Surrogate-model predictions

Compound, Functional, Remark, Work of separation [J/m^2]
SrN₆(011) (Fddd) deposited on Ag₂SeO₄(011) (Fddd), ML-predicted r2SCAN+rVV10, -, 0.79
MoP(101̄0) (P6̄m2) deposited on Nb₃Sn(110) (Pm3̄n), ML-predicted r2SCAN+rVV10, -, 4.07
Fm-3m KCl(100) on I-42d AgGaSe2(101), ML-predicted r2SCAN+rVV10, -, 0.24
Sr₃SnO(100) (Pm3̄m) deposited on Al(100) (Fm3̄m), ML-predicted r2SCAN+rVV10, -, 1.37
P21 HfZrO4(001) [ferroelectric hafnia (100)] on Cmc21 Si2N2O(110), ML-predicted r2SCAN+rVV10, -, 2.78
ScGe(010) (Cmcm) deposited on Zr₃Ge(100) (P4₂/n), ML-predicted r2SCAN+rVV10, -, 2.58
V₃B₂(110) (P4/mbm) deposited on Sc₂Te₃(001) (Fddd), ML-predicted r2SCAN+rVV10, this method failed a lab check: work of separation, 2.19
YPt₂(111) (Fd3̄m) deposited on MgAu(100) (Pm3̄m), ML-predicted r2SCAN+rVV10, -, 2.94
Ru₇B₃(0001) (P6₃mc) deposited on La(0001) (P6₃/mmc), ML-predicted r2SCAN+rVV10, -, 4.32
P-6m2 WC(11-20) on I41/amd TbPO4(110), ML-predicted r2SCAN+rVV10, this method failed a lab check: work of separation, 1.94
Ce(111) on YF3(111) (β-YF3 structure), ML-predicted r2SCAN+rVV10, this method failed a lab check: a work of adhesion's change between two substrates, 1.09
ZnO(101̄0) (P6₃mc) deposited on Rb₂Se₃(110) (Cmc2₁), ML-predicted r2SCAN+rVV10, -, 0.49
VB(010) (Cmcm) deposited on SrMg(100) (Pm3̄m), ML-predicted r2SCAN+rVV10, -, 2.67
CaSnO₃(010) (Pnma) deposited on La₂O₂Te(102) (I4/mmm), ML-predicted r2SCAN+rVV10, -, 1.69
GeSb₂Te₄(0001) (R3̄m) deposited on Tl₂O(0001) (R3̄m), ML-predicted r2SCAN+rVV10, -, 0.32
Fm-3m Ag(100) on Fm-3m ScB12(110), ML-predicted r2SCAN+rVV10, -, 2.27
I4/mmm SnF4(001) on P63/mmc WSe2(0001), ML-predicted r2SCAN+rVV10, -, 0.2
Fm-3m K2SiF6(110) on Pm-3m TlBr(110), ML-predicted r2SCAN+rVV10, -, 0.35
SrSn(001) (Cmcm) deposited on GdSb(100) (Fm3̄m), ML-predicted r2SCAN+rVV10, -, 1.06
TaB(111) (Cmcm) deposited on TiRe(111) (Pm3̄m), ML-predicted r2SCAN+rVV10, -, 5.02
Nb₃Pt(111) (Pm3̄n) deposited on SrMg₂As₂(0001) (P3̄m1), ML-predicted r2SCAN+rVV10, this method failed a lab check: work of separation, 2.53
Mo(100) (Im3̄m) deposited on NbAs(101) (I4₁md), ML-predicted r2SCAN+rVV10, -, 4
FeSn(202̄1) (P6/mmm) deposited on SrCu₂O₂(100) (I4₁/amd), ML-predicted r2SCAN+rVV10, this method failed a lab check: work of separation, 1.25
Pd₄Se(001) (P4̄2₁c) deposited on AlAs(110) (F4̄3m), ML-predicted r2SCAN+rVV10, this method failed a lab check: work of separation, 2.56